At the ML-DFT (r2SCAN) level, Ta3W on amorphous Al2O3 (remark: a learned potential made the glass; this method failed a lab check) shows an effective work function (EWF) of 3.9 eV.
According to ML-hybrid DFT (HSE06), YInP2Se6 in P-1 has an estimated VBM–CBM gap of 1.7 eV.
According to ML-DFT (r2SCAN), O₄Sc₂Tl in Pnma has a shear modulus of elasticity of 64 GPa.
At the ML model of a learned potential level, non-crystalline Si₀.₇Sc₀.₃O₁.₁₇N₀.₄₅ shows a density ρ of 2.9 g cm⁻³.
At the ML-r2SCAN+rVV10 with HSE06 band edges level, a cubic Nb(110) contact to orthorhombic Cu₂MgSiS₄(010) (remark: this method failed a lab check) shows an electron barrier height of 1.6 eV.
According to ML-DFT (r2SCAN), O₈Pt₃Sr₂ in C2/m has an ε(0) of 9.
At the ML-r2SCAN+rVV10 level, Cs₂PtSe₂ in Cmc2₁ shows a heat of formation of -1.1 eV per atom.
According to ML-r2SCAN and r2SCAN+rVV10, BaBi₂Ca₂ in P-3m1 has an ε_∞ of 8.0.